Properties predicted by machine learning for real and hypothetical materials (not first-principles results):

When the (0001) Zn₉Os₂Ru surface [P6₃/mmc] is calculated with ML-DFT (r2SCAN), the Ead of H using r²SCAN is -0.5 eV.